At the ML-r2SCAN+rVV10 level, a cubic RbCl(100)/orthorhombic SrCaSi(100) stack (remark: this method failed a lab check) shows an interface separation energy of 0.41 J m⁻².

At the ML-hybrid DFT (HSE06) level, the (001) surface plane of bismuth iron oxide BiFeO4 in P-1 (from the bulk band edges) shows an IP of 7.92 eV.